ML-r2SCAN gives OsRu on amorphous ZrO2 with 4.5 O/nm² between them (remark: a learned potential made the glass; this method failed a lab check) an effective metal work function of 4.95 eV. ML-r2SCAN predicts that a NiMg gate electrode on a-SiO2 (remark: a learned potential made the glass; this method failed a lab check) has an effective metal work function of 3.37 eV.